Values estimated by a neural network for possibly hypothetical materials:

YInO$_{3}$/NaTa$_{0.25}$Nb$_{0.75}$O$_{3}$ heterojunction, strained to La$_{0.5}$Y$_{0.5}$ScO$_{3}$ (001); an ML model of a dielectric-dependent hybrid + SOC (remark: this method failed a lab check); valence band offset ΔE$_{v}$ (positive if lower in NaTa$_{0.25}$Nb$_{0.75}$O$_{3}$): 0.0 eV
β-Al0.75Ga1.25O3/β-Al1.5Ga0.5O3 on β-Al1.25Ga0.75O3(001); an ML model of a dielectric-dependent hybrid + SOC (remark: this method failed a lab check); valence band offset ΔE$_{v}$ (positive if lower in β-Al$_{1.5}$Ga$_{0.5}$O$_{3}$): 0.2 eV
β-Al$_{0.25}$In$_{0.25}$Ga$_{1.5}$O$_{3}$/β-(Al$_{0.375}$Ga$_{0.625}$)$_{2}$O$_{3}$ heterojunction, strained to β-Al$_{0.25}$Ga$_{1.75}$O$_{3}$ ($\bar{2}$01); an ML model of a dielectric-dependent hybrid + SOC (remark: this method failed a lab check); valence band offset ΔE$_{v}$ (positive if lower in β-Al$_{0.75}$Ga$_{1.25}$O$_{3}$): 0.2 eV
β-(In$_{0.25}$Ga$_{0.75}$)$_{2}$O$_{3}$/β-Ga$_{2}$O$_{3}$ heterojunction, strained to β-AlIn$_{0.5}$Ga$_{0.5}$O$_{3}$ (001); an ML model of a dielectric-dependent hybrid + SOC (remark: this method failed a lab check); valence band offset ΔE$_{v}$ (positive if lower in β-Ga$_{2}$O$_{3}$): 0.0 eV
LaScO$_{3}$/LaGa$_{0.75}$Sc$_{0.25}$O$_{3}$ heterojunction, strained to La$_{0.5}$Y$_{0.5}$ScO$_{3}$ (001); an ML model of a dielectric-dependent hybrid + SOC (remark: this method failed a lab check); valence band offset ΔE$_{v}$ (positive if lower in LaGa$_{0.75}$Sc$_{0.25}$O$_{3}$): 0.0 eV
La$_{0.5}$Y$_{0.5}$ScO$_{3}$/NaTaO$_{3}$ heterojunction, strained to SrSnO$_{3}$ (001); an ML model of a dielectric-dependent hybrid + SOC (remark: this method failed a lab check); valence band offset ΔE$_{v}$ (positive if lower in NaTaO$_{3}$): 0.0 eV
NaNbO3/NaTa0.25Sb0.75O3 on SrTiO3(001); an ML model of a dielectric-dependent hybrid + SOC (remark: this method failed a lab check); valence band offset ΔE$_{v}$ (positive if lower in NaTa$_{0.25}$Sb$_{0.75}$O$_{3}$): 0.5 eV
SrSn$_{0.75}$Ti$_{0.25}$O$_{3}$/AgTaO$_{3}$ heterojunction, strained to Ba$_{0.5}$Pb$_{0.5}$SnO$_{3}$ (001); an ML model of a dielectric-dependent hybrid + SOC (remark: this method failed a lab check); valence band offset ΔE$_{v}$ (positive if lower in AgTaO$_{3}$): -0.8 eV